Estimated by a model fitted to DFT

Ti5Se4(110) on a Lu(10-10) substrate
functional: ML-predicted r²SCAN+rVV10
work of separation: 1.91 J m-2

Ni(001) on rock salt-structured NbC(001)
functional: ML-predicted r²SCAN+rVV10
remark: this method has passed no lab check, and failed one on pairs that react
work of separation: 3.39 J m-2

Fm-3m Yb(100) on Cmc21 Bi2SiO5(100)
functional: ML-predicted r²SCAN+rVV10
remark: this method failed a lab check: work of separation
work of separation: 2.68 J m-2

Fm-3m DyH2(110) on P4/mmm CoPt(100)
functional: ML-predicted r²SCAN+rVV10
work of separation: 3.36 J m-2

Tc(10-10) on a Sr2Sn(001) substrate
functional: ML-predicted r²SCAN+rVV10
remark: this method failed a lab check: work of separation
work of separation: 2.04 J m-2

Pt3Te4(0001) on a Ca2Sn(001) substrate
functional: ML-predicted r²SCAN+rVV10
remark: this method failed a lab check: work of separation
work of separation: 0.91 J m-2

P4/mmm TiAl(101) on R-3m CuAlO2(01-12)
functional: ML-predicted r²SCAN+rVV10
remark: this method failed a lab check: work of separation
work of separation: 1.69 J m-2

Pd(111) on a RhSi(100) substrate
functional: ML-predicted r²SCAN+rVV10
work of separation: 3.73 J m-2